Surrogate-model predictions

ML-predicted HSE06 run on beta-Ga2O3 (C2/m), extra N atom between lattice sites as a nearest neighbour of the N-on-O substitution (remark: shallow levels aren't counted) finished: ε(+3/+2) above the valence band maximum = 0.98 eV
surrogate HSE06 run on 4H-SiC (P63mc, #186), vanadium in an interstitial position paired with K in an interstitial position (remark: shallow levels aren't counted) finished: ε(1+/0) − E_v = 2.47 eV
ML-estimated HSE06 run on α-quartz SiO2, complex of N at an O site and interstitial Cu (remark: shallow levels aren't counted) finished: transition level for +2/+1 relative to the VBM = 0.73 eV
ML-estimated HSE06 run on α-Al2O3, Cl_O-Cu_i pair (remark: shallow levels aren't counted) finished: location of ε(0/-2) above the valence band edge = 8 eV
ML-predicted HSE06 run on o-HfO2 (Pca21), 1NN complex of substitutional Sc on the Hf site with Lu on the Hf sublattice (remark: shallow levels aren't counted) finished: thermodynamic charge transition level (+1/0) from the valence band = 0.53 eV
ML-predicted HSE06 run on monoclinic ZrO2 (P21/c), Hf_Zr-Mo_Zr complex (remark: shallow levels aren't counted) finished: position of the 0/-1 level above the VBM = 4.52 eV
ML-estimated HSE06 run on c-Si, first-neighbour pair formed by an interstitial Co atom and the S-on-Si substitution (remark: shallow levels aren't counted) finished: transition level for +1/0 relative to the VBM = 1.01 eV
estimated HSE06 run on bixbyite In2O3, Ti occupying one In site directly beside W on the In sublattice (remark: shallow levels aren't counted) finished: transition level above valence band (+4/+3) = 2.37 eV